# Surrogate-model predictions for materials that may not exist

ML-DFT-HSE06 run on TaCu2N3 (No. 12) finished: clamped-ion dielectric permittivity ε(∞) = 10
ML-DFT-r2SCAN run on GaHoO3 (No. 185), temperature: 300 finished: Tr(κL)/3 of the isotopically pure material at 300 K (BTE, r2SCAN functional) = 14 W/(m K)
ML-r²SCAN and HSE06 run on RhAgSe2 (No. 166) finished: static dielectric constant κ = 13
ML-DFT-r2SCAN run on InBaF6 (No. 225) (remark: without LO-TO splitting) finished: ω_max(Γ) = 512 cm-1
an ML model of the study of adsorption in HSE06 (starting from r²SCAN's structures) run on diplatinum silicide(013) surface (No. 62) finished: adsorption energy E_ads of CO calculated with the HSE06 hybrid functional = -1.4 eV
an ML model of a dielectric-dependent hybrid + SOC run on β-Al1.5In0.25Ga0.25O3/β-In0.5Al0.5GaO3 interface, (−201) orientation, at the in-plane lattice constant of β-Al0.25Ga1.75O3 (remark: this method failed a lab check) finished: conduction band offset (β-Al0.5In0.5GaO3 relative to β-Al1.5In0.25Ga0.25O3) = -0.9 eV
ML-r²SCAN+rVV10 run on Hg2TeBr3 (No. 14) finished: electron effective mass = 0.8 m₀
ML-r²SCAN+rVV10 run on CaSbO2F(210) surface (No. 129) finished: surface energy γ = 0.5 J m⁻²
ML-r²SCAN+U run on Co4Fe8ZnBrO17 (No. 119) finished: effective mass of a hole (m*h) = 2.5 m₀
ML-r²SCAN+rVV10 run on FeNaAsO4 (No. 62) finished: modulus of elasticity in shear = 40 GPa
ML-DFT-r2SCAN run on Ga electrode on HfO2 (remark: a learned potential made the glass; this method failed a lab check) finished: gate electrode EWF = 3.9 eV
an ML model of a dielectric-dependent hybrid + SOC run on Sr0.5Ba0.5TiO3/Na0.5K0.5SbO3 interface, (001) orientation, at the in-plane lattice constant of PbSnO3 (remark: this method failed a lab check) finished: valence band offset (Ba0.5Sr0.5TiO3 relative to K0.5Na0.5SbO3) = 0.7 eV
ML-r²SCAN with HSE06 band edges run on WSi2 on top of 3C-SiC(110) (remark: this method failed a lab check) finished: Schottky barrier Φn = 0.6 eV
ML-DFT-r2SCAN run on Zn2Pd2Ca3 (No. 57) finished: predicted bandgap energy = 0.0 eV
ML-HSE06 + SOC run on In0.625Al0.25Ga0.125As/In0.25Al0.75As on GaAs(001) (remark: this method failed a lab check) finished: conduction band offset (In0.25Al0.75As relative to In0.625Al0.25Ga0.125As) = 0.4 eV
ML-DFT-r2SCAN run on Mo2VTi(111) surface (No. 225) finished: electron work function = 3.8 eV
ML-DFT-r2SCAN run on ScH2 on GaAs(110) finished: interfacial energy = 0.4 J m⁻²
ML-r²SCAN+rVV10 run on amorphous In47Al27B14Ag12 oxide (remark: a learned potential made the glass) finished: ΔEf = -2.2 eV per atom
ML-DFT-r2SCAN run on Y2Eu4Se3O3 (No. 21) finished: E_f = -2.7 eV per atom
ML-DFT-r2SCAN run on SnAl2ZnN4 (No. 121) finished: Tr(κL)/3 of the isotopically pure material at 300 K (BTE, r2SCAN functional) = 68 W/(m K)
ML-DFT-r2SCAN run on Ag3Sb2P4S5 (No. 217) finished: static dielectric constant κ = 14
ML-DFT-r2SCAN run on Rh2Si on top of ZnSe(110) finished: interfacial energy = 1.4 J m⁻²
ML-DFT-HSE06 run on CsTaWO5F2 (P1) finished: predicted bandgap energy = 4.2 eV
ML-r²SCAN+rVV10 with HSE06 band edges run on Fm-3m NaCl(100) on Fm-3m K2Pt(110), fit 3 finished: valence band offset (NaCl relative to K2Pt) = -3.7 eV